Estimates, from a fitted model

Columns: ML-estimated elastic modulus [GPa]; ML-estimated hardness [GPa]; ML-estimated bulk modulus [GPa]
Be12Ga: 279, 10.4, 113
LaTaGa2O7: 156, 8.0, 136
Ti3Si0.86Ge0.14C2: 332, 3.43, 182
La0.71Sr0.29B6: 312, 28.0, 170
Rb2Cr0.95Co0.05O4: 29.3, 1.76, 27.9
Fe4Sb12Sc: 137, 4.46, 94
GaCo3N: 239, 8.5, 216
Al0.8Cr6.2568Fe0.0632W0.88 (Pm-3m, no. 221): 266, 9.2, 197
AlNi0.75Cu0.25: 183, 2.96, 148
Fe2CoC: 211, 9.4, 199
Pt0.93Ir0.07: 175, 0.92, 286
NbMoS: 213, 6.8, 177
Pt0.87Rh0.13: 187, 0.82, 271
Dy3Nb0.6Sb0.4O7: 199, 9.0, 148
Ti0.24Nb0.76C: 494, 28.1, 288
LaO8Pt4: 157, 9.9, 215